Q: What does ML-r2SCAN+rVV10 give for Ni(001) on SnO2(110) (rutile structure) (remark: this method failed a lab check)?
A: The work of separation W<sub>sep</sub> is 2.15 J m⁻².